Machine-learning estimates, not calculations

Q: What does estimated HSE06 give for Si_N-C_N in wurtzite GaN (#186)?
A: The pair binding energy (neutral defects, > 0 is attractive) is 1.65 eV.

Q: What does ML-HSE06 give for K_i-Si_Mo in molybdenite (MoS2) (#194)?
A: The pair binding energy (Fermi energy at mid-gap, > 0 is attractive) is 1.06 eV.

Task: estimate the ML-HSE06 result for Si_i-Mn_i in c-Si.
Answer: pair binding energy (Mn_i^0 + Si_i^0 ⇌ (Mn_i–Si_i)^0, > 0 is attractive) 2.36 eV

Task: estimate the ML-estimated HSE06 result for Ta_Zr-P_O in monoclinic ZrO2.
Answer: pair binding energy (P_O^5+ + Ta_Zr^1+ ⇌ (P_O–Ta_Zr)^6+, > 0 is attractive) -0.68 eV

Q: What does ML-predicted HSE06 give for Mg on O's site next to interstitial vanadium (V, which isn't a vacancy) in MgO (Fm-3m)?
A: The pair binding energy (neutral defects, > 0 is attractive) is 3.6 eV.

Q: What does ML-predicted HSE06 give for Cr_i-Ga_Al in wurtzite AlN?
A: The pair binding energy (Ga_Al^0 + Cr_i^1+ ⇌ (Ga_Al–Cr_i)^1+, > 0 is attractive) is 0.08 eV.

Q: What does estimated HSE06 give for Li_i-V_O in polar orthorhombic HfO2 (#29)?
A: The pair binding energy (Fermi level at the host's own trapped hole's level, > 0 is attractive) is -0.02 eV.

Task: estimate the surrogate HSE06 result for Ni_i-C_O in θ-Al2O3 (#12).
Answer: pair binding energy (C_O^0 + Ni_i^2+ ⇌ (C_O–Ni_i)^2+, > 0 is attractive) 1.52 eV

Q: What does ML-estimated HSE06 give for F on Si's site next to interstitial Fe in zinc-blende SiGe (F-43m) (an ordered alloy)?
A: The pair binding energy (F_Si^0 + Fe_i^0 ⇌ (F_Si–Fe_i)^0, > 0 is attractive) is 1.14 eV.

Task: estimate the surrogate HSE06 result for Cu_i-Si_B in h-BN.
Answer: pair binding energy (Fermi energy at mid-gap, > 0 is attractive) 0.22 eV

Q: What does ML-predicted HSE06 give for F_i-W_Al in zinc blende AlAs?
A: The pair binding energy (W_Al^2+ + F_i^1- ⇌ (W_Al–F_i)^1+, > 0 is attractive) is 1.04 eV.

Q: What does ML-HSE06 give for K_C-Be_Si in 3C-SiC?
A: The pair binding energy (Be_Si^0 + K_C^3+ ⇌ (Be_Si–K_C)^3+, > 0 is attractive) is 3.65 eV.

Task: estimate the ML-HSE06 result for F_i-Se_O in alpha-quartz SiO2 (#154).
Answer: pair binding energy (Se_O^0 + F_i^0 ⇌ (Se_O–F_i)^0, > 0 is attractive) 1.9 eV

Q: What does estimated HSE06 give for C_O-Be_Zn in wurtzite ZnO?
A: The pair binding energy (Be_Zn^0 + C_O^4+ ⇌ (Be_Zn–C_O)^4+, > 0 is attractive) is 1.5 eV.

Q: What does surrogate HSE06 give for C on La's site next to interstitial Fe in hexagonal La2O3 (P-3m1)?
A: The pair binding energy (C_La^1- + Fe_i^0 ⇌ (C_La–Fe_i)^1-, > 0 is attractive) is 2.03 eV.

Task: estimate the ML-HSE06 result for Mo_Ga-Al_Ga in monoclinic Ga2O3.
Answer: pair binding energy (Al_Ga^0 + Mo_Ga^1+ ⇌ (Al_Ga–Mo_Ga)^1+, > 0 is attractive) -0.02 eV